Formula; Space group; Theory; Isochoric specific heat at 298 K [J/(g K)]
Ca₃(SeO₃)₂Cl₂; C2; ML-r²SCAN; 0.595
GdOCl; P4/nmm; ML-r²SCAN+rVV10; 0.307
silver uranium sulfide Ag₄US₅; I4/m; ML-r²SCAN; 0.284
CrNi2Ga; Pmmn; ML-r²SCAN; 0.384
Mg4Be3Si3O12S; P-43n; ML-r²SCAN; 0.837
copper carbide Cu₄C; Pm3̄m; ML-r²SCAN; 0.405
magnesium cobalt boride Mg₂CoB₂; Pbam; ML-r²SCAN; 0.744
Sr3Si3Ge3N4O9; P-3m1; ML-r²SCAN; 0.495
magnesium copper fluoride MgCu₂F₇; C2/c; ML-r²SCAN; 0.721
Hf2NiRuSb2; I-42d; ML-r²SCAN; 0.186
ZnCu₃NiPdF₁₅; P3̄1c; ML-r²SCAN; 0.627
sodium zinc oxide Na₂ZnO₂; Cmc2₁; ML-r²SCAN+U; 0.747
Al₂Ti₂O₅Te₂; Pm; ML-r²SCAN+rVV10; 0.445
neodymium(III) phosphate; I4₁/a; ML-r²SCAN; 0.422
cesium barium rhodium oxide CsBa₃RhO₆; R3̄c; ML-r²SCAN; 0.320
ditantalum pentoxide; C2/c; ML-r²SCAN; 0.291